Estimates for ideal, clean interfaces

With surrogate r2SCAN+rVV10, we obtain for the Na(100)/BaSnO3(110) interface (remark: this method failed a lab check: work of separation) a W_sep of 1.2 J m⁻². Calculations on the corundum-type Al2O3(01−12)/NiAl(110) interface with surrogate r2SCAN+rVV10 (remark: this method failed a lab check: a work of adhesion's change between two substrates) yield a W_sep of 1.2 J m⁻². With surrogate r2SCAN+rVV10, we obtain for the InTe(100)/LaMg3(100) interface a W_sep of 1.6 J m⁻². Calculations on the NiB(110)/Nd2O3(0001) interface with surrogate r2SCAN+rVV10 (remark: this method failed a lab check: work of separation) yield a W_sep of 1.4 J m⁻². Calculations on Cmcm NbB(010) on Fd-3m YRh2(110) with surrogate r2SCAN+rVV10 yield a W_sep of 4.6 J m⁻². Calculations on P63/m Nb3S4(10-10) on F-43m SiGe(110) with surrogate r2SCAN+rVV10 (remark: this method failed a lab check: work of separation) yield a W_sep of 1.7 J m⁻². With surrogate r2SCAN+rVV10, we obtain for the MoSi2(001)/IrO2(100) interface a W_sep of 3.8 J m⁻². Calculations on the Na2HgO2(110)/RbPrSe2(10-14) interface with surrogate r2SCAN+rVV10 yield a W_sep of 0.6 J m⁻².